Q: What does ML-DFT (r2SCAN) give for amorphous Si71Al29 oxynitride with 9% N (remark: a learned potential made the glass)?
A: The static dielectric constant is 5.09.

Task: estimate the ML-HSE06 + spin-orbit coupling result for the Ga<sub>0.5625</sub>In<sub>0.4375</sub>As–In<sub>0.375</sub>Al<sub>0.5</sub>Ga<sub>0.125</sub>As<sub>0.875</sub>P<sub>0.125</sub> heterointerface on GaAs(110) (remark: this method failed a lab check).
Answer: hole barrier from the first layer into the second 0.36 eV

Task: estimate the ML-DFT (r2SCAN) result for FeRh<sub>2</sub>Cu [Fm-3m].
Answer: plasma frequency 5.28 eV

Task: estimate the ML-r²SCAN+rVV10 with HSE06 band edges result for R-3m LiPb(10-11) on P-4m2 InGaAs2(001) [zincblende (100)] (remark: this method failed a lab check).
Answer: electron barrier -0.04 eV

Q: What does ML-r²SCAN+rVV10 with HSE06 band edges give for Fm-3m Rb2SnCl6(100) on Fd-3m Ag2MoO4(111)?
A: The valence offset (film less substrate) is -1.69 eV.

Task: estimate the ML-r²SCAN+U and HSE06 result for Mg<sub>2</sub>PdO<sub>4</sub> [P4<sub>1</sub>22].
Answer: electronic permittivity 4.49

Task: estimate the ML-DFT (PBEsol) result for the (101) surface of Hf<sub>5</sub>Si<sub>3</sub> [I4/mcm].
Answer: work function 3.79 eV

Q: What does ML-DFT (r2SCAN) give for Sn-doped Pd at 450 K?
A: The free energy of segregation to grain boundaries is -0.27 eV.